Rough figures, taken from calculations and perturbed at random.

When a Σ3 twist (110) grain boundary in Cu with its roomy atom taken out is treated with approximate r2SCAN (VASP, on a learned potential's structure, cutoff ev: 450, mesh ang: 32), the grain boundary segregation energy per defect is -0.1 eV.
The approximate r2SCAN (VASP, on a learned potential's structure, cutoff ev: 450, mesh ang: 32, semicore: True) result for the grain boundary segregation energy per defect of the W Σ19(116) GB with B_i at site 2 is -3.7 eV.
Based on approximate r2SCAN (Ansatz, on a learned potential's structure, mesh ang: 32), the grain boundary segregation energy per defect for a Σ17(530) grain boundary in Mo with O in hole 2 is estimated at about -2.18 eV.
Checked the approximate r²SCAN grain boundary segregation energy per defect for the second configuration of the Mo Σ19(116) GB with interstitial C at site 1 and got -1.40 eV.
For the grain boundary segregation energy per defect for the Si-doped Ir Σ11(113) GB (tight substitutional site), the approximate r2SCAN (VASP, on a learned potential's structure, cutoff ev: 450, mesh ang: 32) value is about -0.55 eV.
According to approximate r2SCAN (VASP, on a learned potential's structure, cutoff ev: 450, mesh ang: 32, semicore: True), the grain boundary segregation energy per defect for a (10-15) grain boundary in Ru with S for its roomy atom equals about -1.62 eV.
According to approximate r2SCAN (Ansatz, on a learned potential's structure, mesh ang: 32), the grain boundary segregation energy per defect for a Σ3(112) GB in Mo with S segregated to the large-volume substitutional site equals about -1.31 eV.
This section concerns a (31-40) grain boundary in Ru with S in hole 1 and O in hole 3, whose grain boundary segregation energy per defect in approximate r²SCAN is about -1.79 eV.
Note that the approximate r2SCAN (VASP, on a learned potential's structure, cutoff ev: 450, mesh ang: 32) grain boundary segregation energy per defect for a Σ5(210) grain boundary in Cu with O in hole 1 and O in hole 2 and O in hole 3 is about -1.19 eV.
The predicted grain boundary segregation energy per defect for the Σ13(320) Mo GB (variant 2) with C_i in cavity 1, using approximate r²SCAN, is -2.34 eV.
With the approximate r²SCAN functional, the grain boundary segregation energy per defect for a Σ9(221) grain boundary in Ir with its roomy atom taken out works out to -1.20 eV.
